Surrogate-model predictions

According to surrogate r2SCAN+rVV10, CoAl(110) [Pm-3m] on PtSn(10-10) [P63/mmc] has a separation work of 2.5 J/m².